# Neural-network predictions for materials that may not exist

ML-r2SCAN predicts that MgTeO4 (0 0 1) in I4_1/a has an ionisation energy of 8.21 eV.
ML-r2SCAN gives Al2GeSe4 (0 0 1) in Cccm an ionisation energy of 5.85 eV.
ML-r2SCAN gives SnSiS3 (1 0 0) in P2_1/c an ionisation energy of 5.84 eV.
ML-r²SCAN+rVV10 gives KPdBiO4 (0001) in R3c an ionisation energy of 3.34 eV.
ML-r2SCAN gives MnGaCoO4 (0 2 1) in Cmcm an ionisation energy of 4.64 eV.
ML-r²SCAN+D4 predicts that AgTe2Br (0 0 1) in P2_1/c has an ionisation energy of 5.55 eV.
ML-r2SCAN predicts that a (1 0 0) slab of cryolite-type sodium hexafluorochromate(III) has an ionisation energy of 4.98 eV.
ML-r2SCAN gives Pd2W4O13 (2 1 -1) in P-1 an ionisation energy of 6.33 eV.
ML-r²SCAN+rVV10 predicts that Ca2PbSnTe4 (01-12) in R-3m has an ionisation energy of 4.55 eV.
ML-r2SCAN predicts that YScZrO5 (1 1 -1) in P2_1/c has an ionisation energy of 6.32 eV.
ML-r²SCAN+U+rVV10 gives Bi2CdHfO6 (01-15) in R3 an ionisation energy of 5.69 eV.
ML-r²SCAN+rVV10 predicts that WMo2Se2S4 (01-12) in P3m1 has an ionisation energy of 5.11 eV.